Estimates, from a fitted model

For each compound: ML-estimated lattice thermal conductivity [W/(m K)]; ML-estimated average atomic volume [Å³]; ML-estimated bulk modulus [GPa]
Cu0.5Ag0.5InTe2: 2.01 31.1 38.1
RbAlTe2: 0.98 36.0 16.4
La0.75Ce0.25Cd0.7Sb2: 1.07 28.6 62
Sn0.7575Ge0.2525Te: 1.24 30.8 33.9
Ca2InSb2: 1.17 29.8 40.4
Eu0.96Fe4Sb10.149O1.791: 1.60 21.0 85
EuFe2Ga6S12: 3.29 21.3 48.5
TbPtSb: 2.83 23.3 114
La0.89Fe4Sb9.015As3.005: 1.69 21.0 98
YbCdCuSe3 (space group F-43m, No. 216): 1.54 23.9 57
Ca3InSb3: 1.11 30.3 39.2
La3TmYb3: 1.97 38.8 21.9
Mg2YbAs2: 3.98 23.1 55
K2ZnSnTe4: 0.58 33.0 17.5
CaRu2Au2 (space group I4/mmm, No. 139): 4.20 18.31 129
Li3NdSb2: 2.59 22.0 45.0
Pd6Al5: 3.76 14.44 158
RbLuPd2S4: 2.81 22.4 43.8
Cd2I7Rb3: 0.327 42.6 12.3
LuMn6Sn5.8Si0.2: 2.55 18.10 68
Nb0.64Ti0.16CoSb: 3.41 17.52 145
Sb2TeRu4: 2.77 17.46 157
TiGeOs2: 12.4 13.91 272
ZnTaSeO: 4.14 15.62 103